Estimates for ideal, clean interfaces

* rhombohedral PtTe (0001) grown on body-centered cubic sodium (110): surrogate r²SCAN+rVV10 work of separation 1.1 J m⁻²